Surrogate-model predictions

When migration of the Ru_C–V_C pair in 3C-SiC (F-43m) (q=0) is calculated with surrogate DFT-r2SCAN, the migration barrier is 4.56 eV.

We ran ML-DFT-r2SCAN on Mo migration by the interstitial mechanism in Al2O3 (C2/m) (θ-phase, charge +3) and found that its migration barrier is 1.6 eV.

When palladium diffusing interstitially in polar orthorhombic HfO2 (Pca2_1) (q=+2) is calculated with ML-estimated DFT-HSE06, the migration barrier is 2.34 eV.